Estimated by a model fitted to DFT

ML-predicted r2SCAN gives the I interstitial, q = +3 in hexagonal La2O3 a rate-limiting migration barrier of 1.64 eV.
ML-estimated HSE06 gives the B_Ga-Ba_Ga pair in wurtzite GaN a binding energy associated with B_Ga(0) + Ba_Ga(-1) → B_Ga–Ba_Ga(-1) of 0.82 eV.
ML-predicted HSE06 predicts that lanthanum on the hafnium site paired with a missing hafnium atom in m-HfO2 has a binding energy in the neutral charge state of 1.35 eV.
ML-HSE06 predicts that Li in place of one Si atom beside Ca replacing a Si atom in α-quartz SiO2 has a binding energy of the +1 complex of 4.09 eV.
estimated HSE06 predicts that Ba on Mo's site next to interstitial Ni in molybdenite (MoS2) (P63/mmc) (remark: shallow levels aren't counted) has a 0/-1 level relative to the VBM of 0.51 eV.
estimated HSE06 gives the C_Si-Ni_i pair in 4H-SiC a binding energy (positive if they attract) (C_Si(0) + Ni_i(0) → C_Si–Ni_i(0)) of 1.02 eV.
ML-estimated HSE06 gives Br on the O site paired with an Al interstitial in α-Al2O3 (remark: shallow levels aren't counted) a transition level above valence band (+4/+2) of 5.38 eV.
ML-estimated HSE06 predicts that a complex of a C atom occupying a N site and Ti on the B site in cubic BN has a binding energy (positive if they attract) (Fermi level at mid-gap) of 1.04 eV.
ML-estimated HSE06 gives a Ni atom at an interstitial site beside Pd at a Si site in silicon a binding energy of the pair in charge state +1 of 0.41 eV.
ML-predicted HSE06 gives substitutional tantalum on the aluminum sublattice beside a Nb_La substitution in rhombohedral LaAlO3 (remark: shallow levels aren't counted) a (+2/+1) level measured from the valence band maximum of 4.3 eV.
ML-predicted r2SCAN predicts that interstitially diffusing Pd in charge state 0 in In2O3 (Ia-3) (bixbyite) has a migration barrier of 0.79 eV.
ML-HSE06 gives a complex of Al on the Ti sublattice and the Ca_Ti substitutional defect at nearest-neighbour separation in rutile (TiO2) a binding energy for Al_Ti(-1) + Ca_Ti(0) → Al_Ti–Ca_Ti(-1) of 0.54 eV.